Learned estimates of DFT results for known or invented materials:

According to ML-GW (G0W0 from r2SCAN), SrAs4 (No. 92) has an estimated electronic band gap of 1.76 eV.
At the ML-HSE06 level, Pr2Mg4Si2PbSe2S10 (Cc) (remark: 4f levels left out) shows an estimated electronic band gap of 3.21 eV.
According to ML-HSE06, CdPbB2O5 (No. 14) has an estimated electronic band gap of 4.61 eV.
At the ML-HSE06 level, Bi5HgTlSe9 (No. 164) shows an estimated electronic band gap of 0.74 eV.